- Pt9AgZn2 [P4/mmm, no. 123]: ML-r2SCAN interband part of Im ε(ω) at a photon energy of 1 eV 52.6
- MoCu8 [I4/mmm, no. 139]: ML-r2SCAN interband part of Im ε(ω) at a photon energy of 1 eV 49.9
- Mn6Ir3Au31 [P2/c]: ML-r2SCAN interband part of Im ε(ω) at a photon energy of 1 eV 41.0
- Nb3CoB7 [Cmcm]: ML-r2SCAN interband part of Im ε(ω) at a photon energy of 1 eV 50.8